Approximate values: calculated results with some random noise added.

Q: What is the approximate HSE06 hybrid DFT complex binding energy (neutral pair from neutral constituents, energy cost of separating the pair) for substitutional Mg paired with substitutional S in diamond (C)? A: 6.63 eV.
The approximate HSE06 hybrid DFT complex binding energy (neutral pair from neutral constituents, energy cost of separating the pair) for Sc on Hf's site next to W on Hf's site in monoclinic HfO2 (P21/c) is 3.00 eV.
Evaluating the complex binding energy (neutral pair from neutral constituents, energy cost of separating the pair) for Ga on Mg's site next to a vacancy of Mg in MgO (Fm-3m) with approximate HSE06 hybrid DFT gives 5.7 eV.
The approximate HSE06 hybrid DFT functional places the complex binding energy (neutral pair from neutral constituents, energy cost of separating the pair) for Cd on Ga's site next to interstitial H in wurtzite GaN (P63mc) at 3.11 eV.
Turning to H at an interstitial site paired with a native O interstitial in alpha-quartz SiO2 (P3_221, No. 154), the approximate HSE06 hybrid DFT complex binding energy (neutral pair from neutral constituents, energy cost of separating the pair) amounts to about 4.30 eV.
According to approximate HSE06 hybrid DFT, the complex binding energy (neutral pair from neutral constituents, energy cost of separating the pair) for Be on Ga's site next to Be on Ga's site in zinc-blende GaSb (F-43m) equals -0.30 eV.
Approximate HSE06 hybrid DFT puts the complex binding energy (neutral pair from neutral constituents, energy cost of separating the pair) for Ca incorporated on the Zr sublattice paired with N incorporated on the O sublattice in monoclinic ZrO2 (P2_1/c, No. 14) (remark: the host may rearrange around Ca_Zr–N_O(0); the host may rearrange around Ca_Zr(0)) at about 2.75 eV.
According to approximate HSE06 hybrid DFT, the complex binding energy (neutral pair from neutral constituents, energy cost of separating the pair) for La incorporated on the Hf sublattice paired with H at an interstitial site in baddeleyite-type HfO2 equals 5.18 eV.
The approximate HSE06 hybrid DFT prediction for the complex binding energy (neutral pair from neutral constituents, energy cost of separating the pair) of Ge incorporated on the In sublattice paired with H at an interstitial site in cubic In2O3 is -0.7 eV.
Note on Al incorporated on the Zn sublattice paired with Al incorporated on the Zn sublattice in wurtzite ZnO: complex binding energy (neutral pair from neutral constituents, energy cost of separating the pair) with approximate HSE06 hybrid DFT is -0.53 eV.
We report the approximate HSE06 hybrid DFT complex binding energy (neutral pair from neutral constituents, energy cost of separating the pair) for F on O's site next to a vacancy of O in theta-Al2O3 (C2/m) as 0.8 eV.
If approximate HSE06 hybrid DFT is used for Cl incorporated on the O sublattice paired with N incorporated on the O sublattice in wurtzite ZnO, the resulting complex binding energy (neutral pair from neutral constituents, energy cost of separating the pair) is 1.81 eV.
Turning to B incorporated on the Ga sublattice paired with In incorporated on the Ga sublattice in zinc-blende GaAs, the approximate HSE06 hybrid DFT complex binding energy (neutral pair from neutral constituents, energy cost of separating the pair) amounts to 0.0 eV.
